All results below come from a machine-learned surrogate that estimates what the named method would give; none is a calculation or measurement. Some random noise has been added.

With the ML-predicted HSE06 functional, the binding energy for the O_i defect as a nearest neighbour of interstitial Cr in ZnTe (F-43m) (remark: all defects neutral) works out to 3.4 eV.
For C substituting for N with one W atom in place of a host B atom as its nearest neighbour in BN (F-43m), the binding energy (cost of moving the two defects far apart, all species neutral) expected from ML-predicted HSE06 is 2.4 eV.
The ML-predicted HSE06 prediction for the binding energy (neutral pair relative to its separate neutral parts, positive if bound) of bulk 2H-MoS2 with an interstitial Mo atom sitting right next to the H_S substitutional defect is 1.8 eV.
In the ML-predicted HSE06 description of substitutional Co on the Y site as a nearest neighbour of a single Y vacancy in bixbyite Y2O3, the binding energy (neutral pair relative to its separate neutral parts, positive if bound) is about 0.3 eV.
Evaluating the pair binding strength (energy by which the neutral pair lies below its separate neutral constituents) for substitutional N on the S site adjacent to the Si-on-S substitution in WS2 (P63/mmc) with ML-predicted HSE06 gives 0.34 eV.
Estimated defect-pair binding energy for an adsorbed Sc atom with a single Ag adatom as its nearest neighbour in monolayer MoS2 (remark: all defects neutral) (ML-predicted HSE06): 2.09 eV.
The table lists the ML-predicted HSE06 pair stabilization energy (energy saved by combining two neutral defects into a neutral complex) for a defect pair in InP with Ca on the In sublattice next to a single In vacancy as 0.8 eV.
[ML-predicted HSE06] The association energy (energy released on pairing, with all species neutral) for a single Sc interstitial adjacent to S substituting for O in wurtzite ZnO is -0.1 eV.
With ML-predicted HSE06, the complex binding energy (sum of the two neutral formation energies minus that of the neutral pair) for the Se_O substitutional defect with a vacancy left by a missing La atom as its nearest neighbour in La2O3 (P-3m1) is 0.6 eV.
The entry for a single Pd atom replacing Ce paired with a vacancy left by a missing Ce atom at nearest-neighbour distance in fluorite CeO2 records the ML-predicted HSE06 neutral-pair binding energy as -0.53 eV.
Here the neutral binding energy (referenced to the two isolated neutral defects, positive if pairing is favoured) for the nearest-neighbour pair of La on the Zn sublattice and the Mn-on-Zn substitution in wurtzite ZnO is given by ML-predicted HSE06 as 0.52 eV.
